Machine-learning estimates, not calculations

surrogate r2SCAN+rVV10 run on BeO(112̄0) [P6₃mc] covered by CaCO₃(101̄4) [R3̄c] finished: W_sep = 0.96 J m⁻²
surrogate r2SCAN+rVV10 run on TaB(010) [Cmcm] covered by In(101) [I4/mmm] finished: W_sep = 3.23 J m⁻²
surrogate r2SCAN+rVV10 run on Pm-3m FeRh(100) on Fm-3m AcH2(110) finished: W_sep = 1.86 J m⁻²
surrogate r2SCAN+rVV10 run on SnTe(100) [Fm3̄m] covered by Ag(111) [Fm3̄m] (remark: this method failed a lab check: work of separation) finished: W_sep = 1.07 J m⁻²
surrogate r2SCAN+rVV10 run on Ag₃PSe₄(010) [Pmn2₁] covered by ZnS(111)B [F4̄3m] finished: W_sep = 0.57 J m⁻²
surrogate r2SCAN+rVV10 run on AlTaO₄(010) [Pbcn] covered by CuAu(001) [P4/mmm] (remark: this method failed a lab check: work of separation) finished: W_sep = 1.37 J m⁻²
surrogate r2SCAN+rVV10 run on BN(100) [F4̄3m] covered by Co(100) [Fm3̄m] (remark: this method failed a lab check: work of separation) finished: W_sep = 3.96 J m⁻²
surrogate r2SCAN+rVV10 run on Ni₃C(101̄4) [R3̄c] covered by Mn₂Au(001) [I4/mmm] finished: W_sep = 3.96 J m⁻²
surrogate r2SCAN+rVV10 run on YSi₂(103) [I4₁/amd] covered by Co₂AlSi₂(112̄0) [P3̄m1] finished: W_sep = 2.2 J m⁻²
surrogate r2SCAN+rVV10 run on film of CuPd(110) on PbF₂(110) (remark: this method failed a lab check: a work of adhesion's change between two substrates) finished: W_sep = 0.73 J m⁻²
surrogate r2SCAN+rVV10 run on CoGe₂(111) [Cmce] covered by SrHg(110) [Pm3̄m] finished: W_sep = 1.83 J m⁻²
surrogate r2SCAN+rVV10 run on I-42d CdGeAs2(110) on I-43m Li3NbO4(110) finished: W_sep = 0.61 J m⁻²